Learned estimates of DFT results for real and hypothetical materials (not calculations):

In0.25Ga0.75As0.25Sb0.75/In0.4375Al0.5625As on InP(001) | ML-HSE06 + SOC | estimated band gap of In₀.₂₅Ga₀.₇₅As₀.₂₅Sb₀.₇₅ 0.418 eV
Si0.03125Ge0.96875/Si0.125Ge0.84375Sn0.03125 on Si(001) | ML-HSE06 + SOC | estimated band gap of Si₀.₀₃₁₂₅Ge₀.₉₆₈₇₅ 0.480 eV
Ga₀.₄₃₇₅In₀.₅₆₂₅As/In₀.₆₈₇₅Al₀.₁₂₅Ga₀.₁₈₇₅As₀.₃₁₂₅P₀.₆₈₇₅ heterojunction on a (001) InP substrate | ML-HSE06 + SOC | estimated band gap of In₀.₅₆₂₅Ga₀.₄₃₇₅As 0.60 eV
GaP₀.₀₆₂₅As₀.₉₃₇₅/Al₀.₇₅In₀.₂₅As heterojunction on a (110) In₀.₀₁₂₅Al₀.₉₈₇₅As substrate | ML-HSE06 + SOC | estimated band gap of GaAs₀.₉₃₇₅P₀.₀₆₂₅ 1.29 eV
ZnSe₀.₈₇₅S₀.₁₂₅/ZnSe heterojunction on a (110) Si₀.₅Ge₀.₅ substrate | ML-HSE06 + SOC | estimated band gap of ZnS₀.₁₂₅Se₀.₈₇₅ 2.37 eV
In₀.₁₈₇₅Ga₀.₈₁₂₅As₀.₃₇₅P₀.₆₂₅/In₀.₂₅Al₀.₃₁₂₅Ga₀.₄₃₇₅As heterojunction on a (001) In₀.₆₂₅Al₀.₃₇₅P substrate | ML-HSE06 + SOC | estimated band gap of In₀.₁₈₇₅Ga₀.₈₁₂₅As₀.₃₇₅P₀.₆₂₅ 1.48 eV
InSb₀.₀₆₂₅As₀.₉₃₇₅/Al₀.₆₈₇₅Ga₀.₃₁₂₅As heterojunction on a (001) GaSb substrate | ML-HSE06 + SOC | estimated band gap of InAs₀.₉₃₇₅Sb₀.₀₆₂₅ 0.185 eV
In0.4375Al0.4375Ga0.125As/In0.4375Ga0.5625P on GaAs(001) | ML-HSE06 + SOC | estimated band gap of In₀.₄₃₇₅Al₀.₄₃₇₅Ga₀.₁₂₅As 1.43 eV